{"formula": "AgIn₈PtAl₆O₂₄", "sg": "No. 4", "xc": "ML-r2SCANh", "formation energy [eV/atom]": -2.22}
{"formula": "SrTm₂O₄", "sg": "No. 12", "case": "(100) facet", "xc": "ML-r2SCAN+U", "remark": "4f levels left out", "ionization energy [eV]": 3.99}
{"formula": "SrMn₃O₄", "sg": "No. 121", "xc": "ML-r2SCAN, without spin-orbit coupling, over all directions", "mean electron effective mass [m_e]": 0.38}
{"formula": "SrGaSn", "sg": "No. 216", "xc": "ML-r2SCAN", "bulk modulus [GPa]": 38.5}
{"formula": "indium phosphide (110) [F4̄3m]/barium stannate (100) [Pm3̄m] heterointerface", "xc": "ML-r2SCAN+rVV10 with HSE06 band edges", "valence offset (film less substrate) [eV]": 1.96}
{"formula": "amorphous Sn–As–S (18 at.% Sn, 18 at.% As and 64 at.% S)", "xc": "ML-r2SCAN", "remark": "a learned potential made the glass", "static dielectric constant": 11.8}
{"formula": "NaBaZrSbO₆", "sg": "No. 216", "case": "(311) facet", "xc": "ML-r2SCAN", "surface energy [J/m2]": 1.45}
{"formula": "iron trigallide (101) [P4₂/mnm]/copper gallium telluride (110) [I4̄2d] heterointerface", "xc": "ML-r2SCAN+rVV10 with HSE06 band edges", "valence offset (film less substrate) [eV]": -0.07}
{"formula": "KAu₁₄In", "sg": "No. 38", "xc": "ML-r2SCAN", "formation energy [eV/atom]": -0.08}
{"formula": "erbium antimonide/diamond(110)", "xc": "ML-r2SCAN with HSE06 band edges", "remark": "this method failed a lab check; 4f levels left out", "electron barrier [eV]": 4.19}
{"formula": "PrCd₃", "sg": "No. 225", "case": "(110) facet", "xc": "ML-r2SCAN", "surface energy [J/m2]": 0.86}
{"formula": "fergusonite terbium orthotantalate", "case": "Ti replacing Ta", "xc": "ML-r2SCAN with HSE06 band edges", "remark": "further charges may be stable; 4f levels left out", "transition level above valence band (+1/0) [eV]": 0.81}